These calculated values have been blurred a little, so none is exact

approximate HSE06 hybrid DFT run on Si-I, substitutional gold next to substitutional indium (Au_{Si}–In_{Si}) finished: E_CBM - E(+1/0) = 0.64 eV
approximate HSE06 hybrid DFT run on alpha-quartz SiO2 in P3221, P on Si's site next to a vacancy of O (remark: P_Si–v_O(+3) may not be converged; the host may rearrange around P_Si–v_O(+2)) finished: E_CBM - E(+3/+2) = 7.09 eV
approximate HSE06 hybrid DFT run on theta-Al₂O₃, hafnium substitutional on aluminum next to a nitrogen substitutional on oxygen (Hf_{Al}–N_{O}) finished: E_CBM - E(+2/+1) = 6.3 eV
approximate HSE06 hybrid DFT run on wurtzite ZnO in P6₃mc, zinc vacancy next to the zinc vacancy (V_{Zn}–V_{Zn}) (remark: v_Zn–v_Zn(-4) may not be converged) finished: E_CBM - E(-3/-4) = -0.38 eV
approximate HSE06 hybrid DFT run on beta-Ga₂O₃ in C2/m, hafnium substitutional on gallium next to a nitrogen substitutional on oxygen (Hf_{Ga}–N_{O}) finished: E_CBM - E(+3/+2) = 3.56 eV
approximate HSE06 hybrid DFT run on β-Si₃N₄, carbon substitutional on silicon (C_{Si}) finished: E_CBM - E(0/-2) = 1.79 eV
approximate HSE06 hybrid DFT run on HfZrO₄ in Pc, magnesium substitutional on hafnium next to a strontium substitutional on hafnium (Mg_{Hf}–Sr_{Hf}), chemically ordered alloy (remark: the host may rearrange around Mg_Hf–Sr_Hf(-2)) finished: E_CBM - E(0/-2) = 4.84 eV
approximate HSE06 hybrid DFT run on InGaZnO₄ in P2/m, zinc-on-gallium antisite defect next to the gallium vacancy (Zn_{Ga}–V_{Ga}), chemically ordered alloy (remark: the host may rearrange around Zn_Ga–v_Ga(0); the host may rearrange around Zn_Ga–v_Ga(-1)) finished: E_CBM - E(0/-1) = 1.55 eV
approximate HSE06 hybrid DFT run on h-BN in P6₃/mmc, nitrogen-on-boron antisite defect next to a hydrogen interstitial defect (N_{B}–Hᵢ) (remark: at or just beyond a band edge in HSE06) finished: E_CBM - E(+2/+1) = 6.18 eV
approximate HSE06 hybrid DFT run on hexagonal GaN, boron substitutional on gallium next to a calcium substitutional on gallium (B_{Ga}–Ca_{Ga}) finished: E_CBM - E(+1/0) = 3.7 eV
approximate HSE06 hybrid DFT run on 4H-SiC, arsenic substitutional on silicon next to the carbon vacancy (As_{Si}–V_{C}) finished: E_CBM - E(+1/0) = 1.31 eV
approximate HSE06 hybrid DFT run on zinc-blende ZnS, chlorine substitutional on sulfur next to the zinc vacancy (Cl_{S}–V_{Zn}) (remark: the host may rearrange around Cl_S–v_Zn(+1)) finished: E_CBM - E(+1/-1) = 2.94 eV
approximate HSE06 hybrid DFT run on tetragonal GeO₂, nitrogen substitutional on oxygen next to a nitrogen substitutional on oxygen (N_{O}–N_{O}) (remark: the host may rearrange around N_O–N_O(+4)) finished: E_CBM - E(+4/+3) = 2.89 eV
approximate HSE06 hybrid DFT run on wurtzite AlN in P63mc, N vacancy (remark: at or just beyond a band edge in HSE06) finished: E_CBM - E(-2/-3) = -0.21 eV
approximate HSE06 hybrid DFT run on c-In₂O₃, fluorine substitutional on oxygen next to the oxygen vacancy (F_{O}–V_{O}) finished: E_CBM - E(+2/+1) = -0.17 eV
approximate HSE06 hybrid DFT run on CaF₂ in Fm-3m, oxygen substitutional on fluorine next to a fluorine self-interstitial (O_{F}–Fᵢ) finished: E_CBM - E(0/-1) = 5.71 eV